# Surrogate-model predictions for possibly hypothetical materials (not calculations)

## Cd2AsCl2 [P2_1/c], S_Cl
ML-HSE06 results
remark: further charges may be stable
(1-/0) level's depth below the conduction band minimum: 1.89 eV

## Al2PtAu intermetallic [P4/mmm]
ML-r2SCAN results
solar-weighted absorptance of an optically thick sample: 26.9 %